Machine-learning estimates, not calculations

Compound, Theory, Remark, Work of separation [J/m²]
orthorhombic SrCaSi(101) covered by trigonal Sm2O2S(01-11), ML-predicted r2SCAN+rVV10, -, 1.1
rhombohedral RbSmO2(10-14) covered by cubic LaBi(100), ML-predicted r2SCAN+rVV10, this method failed a lab check: work of separation, 0.6
Im-3m Mo(100) on Fd-3m LaMg2(100), ML-predicted r2SCAN+rVV10, -, 3
hexagonal LaZn5(0001) covered by cubic LaPb3(110), ML-predicted r2SCAN+rVV10, -, 1.9
rhombohedral RbNdO2(10-14) covered by orthorhombic Sr2Nb2O7(010), ML-predicted r2SCAN+rVV10, -, 1
tetragonal XeF2(101) covered by tetragonal Sn(101), ML-predicted r2SCAN+rVV10, this method failed a lab check: work of separation, 1.8
cubic LiBr(100) covered by hexagonal ThNi2(10-11), ML-predicted r2SCAN+rVV10, this method failed a lab check: work of separation, 0.6
tetragonal Cu2S(101) covered by rhombohedral CuRhO2(10-11), ML-predicted r2SCAN+rVV10, -, 1.4
cubic RbF(100) covered by cubic NdCd(111), ML-predicted r2SCAN+rVV10, this method failed a lab check: work of separation, 0.6
P63/mmc Zr(10-10) on C2/m In2Si2O7(110), ML-predicted r2SCAN+rVV10, this method failed a lab check: work of separation, 3.2
monoclinic Te2O5(001) covered by orthorhombic YFeO3(110), ML-predicted r2SCAN+rVV10, -, 1.3
tetragonal PbTiO3(100) covered by cubic ScRh3(110), ML-predicted r2SCAN+rVV10, this method failed a lab check: work of separation, 2.2
tetragonal Bi2O2Te(112) covered by rhombohedral KSmS2(0001), ML-predicted r2SCAN+rVV10, -, 0.5
hexagonal TaS2(0001) covered by cubic Pd13Te3(111), ML-predicted r2SCAN+rVV10, -, 1.5
AgMg(110)–Ti-terminated Ti2SC(0001) interface, ML-predicted r2SCAN+rVV10, "this method has passed no lab check, and failed one on pairs that react", 2.9
Pm-3m PrCd(111) on Pm-3n V3Ge(100), ML-predicted r2SCAN+rVV10, -, 2.7
V(110)–Mo2B(101) interface, ML-predicted r2SCAN+rVV10, "this method has passed no lab check, and failed one on pairs that react", 5.2
Cmc21 MoP2(010) on Fm-3m Al(111), ML-predicted r2SCAN+rVV10, -, 1.6
tetragonal Ca4As2O(001) covered by hexagonal NbB2(10-11), ML-predicted r2SCAN+rVV10, this method failed a lab check: work of separation, 1.1
hexagonal TaB2(10-11) covered by orthorhombic Ta5B6(111), ML-predicted r2SCAN+rVV10, -, 3.6
cubic Ir(100) covered by cubic ScAs(100), ML-predicted r2SCAN+rVV10, -, 3.8
Pnma LaCrO3(001) on Fd-3m Co3O4(110), ML-predicted r2SCAN+rVV10, -, 2.5
cubic NdTe(100) covered by hexagonal ZrB2(11-20), ML-predicted r2SCAN+rVV10, -, 1.9
cubic C(111) covered by hexagonal Ti5Si3(0001), ML-predicted r2SCAN+rVV10, this method failed a lab check: work of separation, 5.1
cubic NdZn(110) covered by cubic LaBi(100), ML-predicted r2SCAN+rVV10, -, 1.4
orthorhombic YScO3(100) covered by cubic TiRe(100), ML-predicted r2SCAN+rVV10, this method failed a lab check: work of separation, 2.3
orthorhombic TlI(010) covered by trigonal Ti3O(0001), ML-predicted r2SCAN+rVV10, this method failed a lab check: work of separation, 1.4
tetragonal ZnP2(001) covered by cubic Mo3Ga(111), ML-predicted r2SCAN+rVV10, this method failed a lab check: work of separation, 2.7
trigonal Ta2C(10-10) covered by cubic Ni(100), ML-predicted r2SCAN+rVV10, -, 5.8
Fm-3m LaTe(100) on P-3m1 HfSe2(0001), ML-predicted r2SCAN+rVV10, this method failed a lab check: work of separation, 1
orthorhombic Ba2ZnAs2(010) covered by tetragonal Ba2PbO4(001), ML-predicted r2SCAN+rVV10, -, 0.7
Pt(001)–YB2(10−11) interface, ML-predicted r2SCAN+rVV10, "this method has passed no lab check, and failed one on pairs that react", 4.4